# Properties predicted by machine learning for materials that may not exist (not simulated directly)

1. orthorhombic CuScSnS<sub>3</sub> (space group Cmc2<sub>1</sub>): ML-r²SCAN (remark: without LO-TO splitting) ω<sub>max</sub>(Γ) 333 1/cm
2. Ti6Mn5Si (space group Cm), (001) surface: ML-r²SCAN vacuum work function 3.82 eV
3. monoclinic Ag<sub>3</sub>MgSb<sub>2</sub>S<sub>2</sub> (space group C2): ML-r²SCAN predicted band gap E<sub>g</sub> 0.00 eV
4. Ruddlesden-Popper rubidium tetrachlorocadmate, Tm dopant on a Cd site, at the defect's most favorable μ limit: ML-r²SCAN+rVV10 with HSE06 band edges (remark: further charges may be stable) defect formation energy with E<sub>F</sub> halfway between the VBM and CBM -0.60 eV